Machine-learning estimates, not calculations

Compound & Symmetry & System & Functional & Remark & Result \\
\hline
diamond & - & nearest-neighbour configuration of O at an interstitial site and a single Be atom replacing C & ML-HSE06 & shallow levels aren't counted & 0/-1 level, VBM-referenced 2.61 eV \\
theta-Al2O3 & - & N_i defect and W occupying one Al site on neighbouring sites & ML-predicted HSE06 & shallow levels aren't counted & transition level below conduction band (-1/-2) 0.18 eV \\
litharge-type SnO & - & complex of germanium at a tin site and an oxygen vacancy & surrogate HSE06 & - & binding energy of the complex formed via Ge_Sn(0) + v_O(0) → Ge_Sn–v_O(0) 0.13 eV \\
NiSi2 & Fm-3m & F interstitial, fluorite-type & estimated r2SCAN & - & migration barrier 0.68 eV \\